Estimates for ideal, clean interfaces

orthorhombic MoP<sub>2</sub>(010)/δ-NbN(100) by ML-r2SCAN+rVV10 => ideal work of separation (W<sub>sep</sub>) 1.76 J m⁻²
C2/m NbTe2(20-1) on Fm-3m Ni(110) by ML-r2SCAN+rVV10 => ideal work of separation (W<sub>sep</sub>) 1.78 J m⁻²